Machine-learning estimates, not calculations

Task: estimate the surrogate r²SCAN+rVV10 result for P21/c MoO2(100) on P-3m1 Ba5Ta4O15(0001) (remark: this method failed a lab check: work of separation).
Answer: ideal work of separation (W_sep) 0.63 J m⁻²

Task: estimate the surrogate r²SCAN+rVV10 result for thorium mononitride (111)/CdZnTe2(112) [zincblende (110)] (remark: this method failed a lab check: work of separation).
Answer: ideal work of separation (W_sep) 1.65 J m⁻²

Task: estimate the surrogate r²SCAN+rVV10 result for zirconium monotelluride (11-20)/Sc5Si3(0001).
Answer: ideal work of separation (W_sep) 2.05 J m⁻²

Q: What does surrogate r²SCAN+rVV10 give for NbRu(101)/zirconium monosilicide (010)?
A: The ideal work of separation (W_sep) is 3.96 J m⁻².

Task: estimate the surrogate r²SCAN+rVV10 result for potassium fluoride (100)/Rb2Se3(010).
Answer: ideal work of separation (W_sep) 0.26 J m⁻²

Q: What does surrogate r²SCAN+rVV10 give for Ta2Se(001)/cadmium bromide (0001) [4H polytype] (remark: this method failed a lab check: work of separation)?
A: The ideal work of separation (W_sep) is 0.32 J m⁻².

Task: estimate the surrogate r²SCAN+rVV10 result for ScPt3(110)/silver indium oxide (01-12) (remark: this method failed a lab check: work of separation).
Answer: ideal work of separation (W_sep) 1.9 J m⁻²

Q: What does surrogate r²SCAN+rVV10 give for magnesium telluride (10-10)/tin diselenide (0001)?
A: The ideal work of separation (W_sep) is 0.22 J m⁻².

Q: What does surrogate r²SCAN+rVV10 give for Cmcm LaRh(010) on Fm-3m CaF2(110) (remark: this method failed a lab check: work of separation)?
A: The ideal work of separation (W_sep) is 0.96 J m⁻².

Q: What does surrogate r²SCAN+rVV10 give for lithium zinc nitride (110)/calcium chloride (010)?
A: The ideal work of separation (W_sep) is 0.48 J m⁻².

Task: estimate the surrogate r²SCAN+rVV10 result for cobalt aluminide (110)/copper indium sulfide (110) (remark: this method failed a lab check: work of separation).
Answer: ideal work of separation (W_sep) 1.68 J m⁻²

Task: estimate the surrogate r²SCAN+rVV10 result for tantalum disulfide (0001)/hafnium carbide (100).
Answer: ideal work of separation (W_sep) 1.01 J m⁻²

Task: estimate the surrogate r²SCAN+rVV10 result for bcc tungsten(111)/LaPt2(100).
Answer: ideal work of separation (W_sep) 3.51 J m⁻²

Task: estimate the surrogate r²SCAN+rVV10 result for Ir3Si(101)/ZrRu(110).
Answer: ideal work of separation (W_sep) 4.85 J m⁻²

Q: What does surrogate r²SCAN+rVV10 give for radium(100)/iron platinum (100)?
A: The ideal work of separation (W_sep) is 2.57 J m⁻².

Q: What does surrogate r²SCAN+rVV10 give for sodium(110)/strontium hafnate (010) (remark: this method failed a lab check: work of separation)?
A: The ideal work of separation (W_sep) is 0.75 J m⁻².

Q: What does surrogate r²SCAN+rVV10 give for titanium aluminide (101)/Si3Ge(110) [diamond structure (100)] (remark: this method failed a lab check: work of separation)?
A: The ideal work of separation (W_sep) is 2.68 J m⁻².

Task: estimate the surrogate r²SCAN+rVV10 result for Mo3Ge(100)/V3B4(110).
Answer: ideal work of separation (W_sep) 4.17 J m⁻²

Task: estimate the surrogate r²SCAN+rVV10 result for TiAlN2(110) [rock salt (100)]/barium metaplumbate (100) (remark: this method failed a lab check: work of separation).
Answer: ideal work of separation (W_sep) 3.55 J m⁻²

Task: estimate the surrogate r²SCAN+rVV10 result for thorium(110)/titanium disilicide (001) (Cmcm).
Answer: ideal work of separation (W_sep) 2.71 J m⁻²

Q: What does surrogate r²SCAN+rVV10 give for I-42d CuGaSe2(101) on Pm-3m CsCl(110)?
A: The ideal work of separation (W_sep) is 0.32 J m⁻².

Q: What does surrogate r²SCAN+rVV10 give for the interface between magnesium(0001) and SnO2-terminated barium stannate (001) (cubic perovskite structure) (remark: this method failed a lab check: a work of adhesion's change between two substrates)?
A: The separation work is 2.02 J m⁻².

Task: estimate the surrogate r²SCAN+rVV10 result for Pt2B(10-10)/tantalum diantimonide (20-1).
Answer: ideal work of separation (W_sep) 1.95 J m⁻²

Q: What does surrogate r²SCAN+rVV10 give for germanium(110)/strontium selenide (100)?
A: The ideal work of separation (W_sep) is 0.48 J m⁻².